Surrogate-model predictions

crystalline InGaZnO4, with Ga and Zn ordered in rows, nearest-neighbour configuration of Zr occupying one Ga site and Ta at a site normally held by In
functional: ML-HSE06
energy gain upon Ta_In(+2) + Zr_Ga(+1) → Ta_In–Zr_Ga(+3): -0.33 eV